Output of a DFT surrogate for materials that may not exist (not first-principles results)

inverse perovskite Sm<sub>3</sub>InN
functional: ML-r2SCAN
compression modulus: 86 GPa

rhombohedral manganese telluride (Mn<sub>2</sub>Te<sub>3</sub>) in No. 148
functional: ML-HSE06
estimated band-gap energy: 0.00 eV

GdVO<sub>4</sub>(100) [I4<sub>1</sub>/amd] covered by Cu<sub>2</sub>ZnGeSe<sub>4</sub>(001) [I-42m]
functional: ML-r²SCAN+rVV10 with HSE06 band edges
remark: 4f levels left out
valence band offset E<sub>v</sub>(Cu<sub>2</sub>ZnGeSe<sub>4</sub>) − E<sub>v</sub>(GdVO<sub>4</sub>): 3.62 eV

FeNi(101) [P4/mmm]/RuS<sub>2</sub>(100) [Pa-3] stack
functional: ML-r²SCAN+rVV10 with HSE06 band edges
remark: this method failed a lab check
E<sub>c</sub> − E<sub>F</sub> at the interface: 0.14 eV

NiAl(110) coating on BiOCl(001)
functional: ML-r²SCAN+rVV10
remark: this method failed a lab check
interfacial work of separation: 0.31 J/m^2

orthorhombic strontium palladium boride (SrPd<sub>4</sub>B) in No. 62
functional: ML-r2SCAN
electron-phonon resistivity at 300 K: 15.9 μΩ·cm

tetragonal strontium dioxide (105) in No. 139, from the bulk band edges
functional: ML-HSE06
ionization energy: 5.06 eV

cubic AgCr<sub>4</sub>TeS<sub>8</sub> in No. 216
functional: ML-r2SCAN
G: 22.8 GPa